Machine-learning estimates for materials that may not exist (not first-principles results).

Within ML-r²SCAN shifted to the HSE06 gap, triclinic BaCuCr2O8 [No. 2] is found to have a refractive index at a wavelength of 589 nm of 2.17.
monoclinic CsLi11TaSb3S16 [No. 4] was studied in ML-r²SCAN+rVV10 shifted to the HSE06 gap, where its refractive index at a wavelength of 589 nm equals 2.21.